# Values estimated by a neural network

amorphous titanium-silicon-arsenic (36 at.% Ti, 14 at.% Si and 50 at.% As) / ML-r2SCAN+rVV10 (remark: a learned potential made the glass) / material density 4.96 g/cm3
amorphous Ba-Ti-Si-O (cation ratio Ba:Ti:Si = 68:23:9) / ML-r2SCAN+rVV10 (remark: a learned potential made the glass) / material density 4.99 g/cm3
amorphous Hf60Zn18Ba14Al8 oxide / ML-r2SCAN+rVV10 (remark: a learned potential made the glass) / material density 7.77 g/cm3
amorphous iron-germanium-arsenic-sulfur (2 at.% Fe, 29 at.% Ge, 29 at.% As and 40 at.% S) / ML-r2SCAN+rVV10 (remark: a learned potential made the glass) / material density 3.77 g/cm3
amorphous B-Si-O (cation ratio B:Si = 57:43) / ML-r2SCAN+rVV10 (remark: a learned potential made the glass) / material density 2.05 g/cm3
amorphous K21As6Te73 / ML-r2SCAN+rVV10 (remark: a learned potential made the glass) / material density 5.22 g/cm3
amorphous Ta47Mo45Hf8 oxide / ML-r2SCAN+rVV10 (remark: a learned potential made the glass) / material density 6.16 g/cm3
amorphous germanium-tellurium-selenium (29 at.% Ge, 22 at.% Te and 49 at.% Se) / ML-r2SCAN+rVV10 (remark: a learned potential made the glass) / material density 4.54 g/cm3